## C15H13Br2CoN5S (P-1)
ML-r2SCAN+rVV10 results
m_h*: 15.0 mₑ

## Li2GaInSe4 (#82)
ML-r2SCAN meta-GGA results
m_h*: 0.88 mₑ

## GdBeGa5O10 (#1)
ML-r2SCAN meta-GGA results
m_h*: 5.8 mₑ

## SrCaTe2 (#194)
ML-r2SCAN+rVV10 results
m_h*: 0.58 mₑ

## K2AcUO6 (#14)
ML-r2SCAN meta-GGA results
m_h*: 2.69 mₑ

## Na2SrSnPdSe4S (#140)
ML-r2SCAN meta-GGA results
m_h*: 1.42 mₑ

## C6H16N6O6 (P21/c)
ML-r2SCAN+rVV10 results
m_h*: 9.8 mₑ

## HfRuZrO6 (#102)
ML-r2SCAN meta-GGA results
m_h*: 5.2 mₑ

## Tl3V2Br9 (#185)
ML-r2SCAN+U+rVV10 results
m_h*: 4.1 mₑ

## BeFe2O4 (#62)
ML-r2SCAN+U results
m_h*: 2.79 mₑ

## Tl2CuO4 (I41/a)
ML-r2SCAN+U results
m_h*: 3.8 mₑ

## MgPo (#194)
ML-r2SCAN meta-GGA results
m_h*: 0.48 mₑ

## CsMgBe3F9 (P-6c2)
ML-r2SCAN meta-GGA results
m_h*: 15.5 mₑ

## CsAgZnS2 (#67)
ML-r2SCAN+rVV10 results
m_h*: 0.89 mₑ

## GaB2Te3 (#157)
ML-r2SCAN+rVV10 results
m_h*: 0.45 mₑ

## Ba2Pd3O12 (P-1)
ML-r2SCAN+U results
m_h*: 10.4 mₑ

## RbMg2ScGaF9 (#2)
ML-r2SCAN meta-GGA results
m_h*: 5.6 mₑ

## Tl2BaF8 (#12)
ML-r2SCAN meta-GGA results
m_h*: 5.3 mₑ

## Li2Ga2SbAs3O14 (#8)
ML-r2SCAN meta-GGA results
m_h*: 3.6 mₑ

## PbCd2O4 (#55)
ML-r2SCAN meta-GGA results
m_h*: 2.09 mₑ

## C9H10EuBrO12 (#2)
ML-r2SCAN+rVV10 results
m_h*: 8.6 mₑ

## Na8Ag15Sn2Sb3Se20 (#36)
ML-r2SCAN meta-GGA results
m_h*: 1.27 mₑ

## C14H14BrNO (#2)
ML-r2SCAN+rVV10 results
m_h*: 8.2 mₑ

## K2CaCl4 (#55)
ML-r2SCAN+rVV10 results
m_h*: 3.7 mₑ

## Sr3Am4O9 (#146)
an ML model of a calculation of effective masses (r2SCAN on HSE06's structure, without spin-orbit coupling) results
⟨m_h*⟩: 6.2 mₑ

## Rb2CaSnSe4 (#121)
ML-r2SCAN+rVV10 results
m_h*: 1.73 mₑ

## Zn2NH (#141)
ML-r2SCAN meta-GGA results
m_h*: 0.74 mₑ

## BaInSb (#8)
ML-r2SCAN+rVV10 results
m_h*: 0.42 mₑ

## AlFe2RhF12 (#148)
ML-r2SCAN+U results
m_h*: 15.5 mₑ

## Rb4Mn4Tl2Fe2O9 (#96)
ML-r2SCAN+U results
m_h*: 9.0 mₑ

## Tl4InFeNiI11 (#12)
ML-r2SCAN+U+rVV10 results
m_h*: 1.24 mₑ

## LiRhS2 (#11)
ML-HSE06 with spin-orbit coupling where it matters, averaged at 300 K, over all directions results
⟨m_h*⟩ (HSE06): 1.58 mₑ